Compound, Symmetry, Functional, Result
(201)-oriented CaGeC surface, P4/nmm, ML-r2SCAN+rVV10, workfunction 3.30 eV
Mn2Mg3Ca4, C2/m, ML-DFT (r2SCAN), estimated band gap 0.00 eV